Estimates for ideal, clean interfaces

At the ML-predicted r2SCAN+rVV10 level, a hexagonal NdGa2 (0001)/rhombohedral ZnTiO3 (0001) junction (remark: this method failed a lab check: work of separation) shows a separation work of 2.15 J m⁻².

At the ML-predicted r2SCAN+rVV10 level, Pnma Co2Si(101) on P4/mmm MnAl(001) shows a separation work of 4.38 J m⁻².

At the ML-predicted r2SCAN+rVV10 level, a cubic BaS (100)/orthorhombic ScAlN2 (010) [wurtzite (10-10)] junction shows a separation work of 0.87 J m⁻².

At the ML-predicted r2SCAN+rVV10 level, a tetragonal Ti4O5 (100)/cubic CoGa (110) junction shows a separation work of 2.7 J m⁻².

At the ML-predicted r2SCAN+rVV10 level, Fm-3m Ca(100) on Fd-3m HfW2(100) shows a separation work of 2.55 J m⁻².

According to ML-predicted r2SCAN+rVV10, P63mc CdS(0001)B on P-421m BaSe3(100) has a separation work of 0.75 J m⁻².

At the ML-predicted r2SCAN+rVV10 level, an orthorhombic Fe3Al2Si4 (010)/tetragonal Pt2Si (101) junction shows a separation work of 3.02 J m⁻².

At the ML-predicted r2SCAN+rVV10 level, a hexagonal GaN (10-10)/orthorhombic CdP2 (100) junction shows a separation work of 1.34 J m⁻².

At the ML-predicted r2SCAN+rVV10 level, an orthorhombic Ti3B4 (001)/tetragonal TlSe (100) junction (remark: this method failed a lab check: work of separation) shows a separation work of 2.27 J m⁻².

According to ML-predicted r2SCAN+rVV10, Cmcm YGe3(010) on Pm-3m HfRu(100) has a separation work of 4.41 J m⁻².

At the ML-predicted r2SCAN+rVV10 level, a cubic Ir (111)/orthorhombic HfTe5 (010) junction shows a separation work of 1.14 J m⁻².

According to ML-predicted r2SCAN+rVV10, I4/mmm WSi2(110) on Fm-3m KF(100) (remark: this method failed a lab check: work of separation) has a separation work of 0.51 J m⁻².